formula & symmetry & theory & m_h* (ab plane) [mₑ] \\
\hline
GeMo2O8 & P-3m1, #164 & ML-DFT-r2SCAN & 3 \\
Cr2NiSrO8 & R-3, #148 & ML-DFT-r2SCAN & 3 \\
ScAgSe2 & R-3m, #166 & ML-r2SCAN+rVV10 & 0.4 \\
Ag2RbAsO4 & I-42m, #121 & ML-DFT-r2SCAN & 1.0 \\
Pu3URb3S8 & R-3m, #166 & ML-r2SCAN+rVV10 & 4 \\
TiWP3O12 & R3c, #161 & ML-r2SCAN+U & 14 \\
LiRbTcBr6 & P-31c & ML-r2SCAN+rVV10 & 8 \\
barium fluorobromide & P4/nmm, #129 & ML-r2SCAN+rVV10 & 2.2 \\